{"compound": "La3Na3NpS8", "space_group": "R-3m", "method": "ML-r2SCAN+rVV10 shifted to the HSE06 gap", "n (E ∥ c, λ = 589 nm)": 2.10}